Output of a DFT surrogate for known or invented materials:

- InAlAs2(001)/RhSi interface: ML-r2SCAN specific interfacial energy 1.24 J/m^2
- tetragonal Be1 S1 [No. 136], temperature: 300: ML-r2SCAN Tr(κ_L)/3 of the isotopically pure material at 300 K (BTE, r2SCAN functional) 81 W/m·K
- ML GeS supported on Ta2Se: ML-r2SCAN+rVV10 energy per unit area to separate the interface into unrelaxed slabs 0.33 J/m^2
- Hf8Mn2Co5Cu3 [R-3m]: ML-r2SCAN (remark: without LO-TO splitting) maximum zone-center phonon frequency (no LO-TO splitting) 274 1/cm
- tetragonal Ni1 Pt4 V5 [No. 123]: ML-r2SCAN bulk modulus K 215 GPa
- amorphous Sc37Zr36Al27 oxide: ML-r2SCAN+rVV10 (remark: a learned potential made the glass) mass density ρ_m 4.36 g/cm³
- (1 1 0)-oriented tetragonal Mn2 Ta5 surface [No. 139]: ML-r2SCAN workfunction 4.69 eV
- amorphous Sc0.4Ti0.33Hf0.14Al0.13O1.735: ML-r2SCAN with HSE06's shift (remark: a learned potential made the glass; this method failed a lab check) estimated Tauc optical gap 4.39 eV
- Fd-3m Mg2GeO4(110) on Fm-3m RbF(100): ML-r2SCAN+rVV10 with HSE06 band edges valence-band edge of Mg2GeO4 above that of RbF 1.27 eV
- cubic Mg1 W7 [No. 229], V_{W} migration, path: the easiest: ML-r2SCAN on a learned potential's paths diffusion barrier 2.28 eV
- Si0.03125Ge0.96875/Si0.5Ge0.5, coherently strained to (001)-oriented Ge0.875Sn0.125: ML-HSE06 + spin-orbit coupling (remark: this method failed a lab check) conduction-band edge of Si0.5Ge0.5 above that of Si0.03125Ge0.96875 -0.30 eV
- (1 1 0)-oriented tetragonal As2 Ge1 Sr1 surface [No. 140]: ML-r2SCAN+rVV10 surface formation energy 0.73 J/m^2
- orthorhombic Ru1 Sc1 Zn1 [No. 62]: ML-r2SCAN r2SCAN plasma frequency 3.39 eV
- film of tetragonal In(001) on tetragonal InGaSb2(100) [zincblende (110)]: ML-r2SCAN+rVV10 (remark: this method failed a lab check) work of separation 0.70 J/m^2
- bilayer HfI2: ML-r2SCAN+rVV10 (remark: this method failed a lab check) work of separation 0.257 J/m^2
- CdZnTe2(001)/YIn interface: ML-r2SCAN specific interfacial energy -0.81 J/m^2